Estimated by a model fitted to DFT

Crystal; Space group; Case; Method; Remark; Result
diamond (C); -; complex of F substituting for C and an O interstitial; ML-HSE06; shallow levels aren't counted; E_C − ε(+1/0) 2.97 eV
beta-Ga2O3; C2/m; complex of Fe on the Ga site and an Y_Ga substitution; ML-predicted HSE06; shallow levels aren't counted; distance of the +1/0 level below the conduction band 3.4 eV
rutile SnO2; P42/mnm; C_Sn substitutional defect adjacent to Mg at a site normally held by Sn; ML-estimated HSE06; shallow levels aren't counted; E_C − ε(-1/-2) 1.13 eV
HfO2; Pca21; complex of a Fe_Hf substitution and phosphorus replacing an oxygen atom; ML-HSE06; shallow levels aren't counted; CBM-referenced depth of ε(+6/+5) 4.77 eV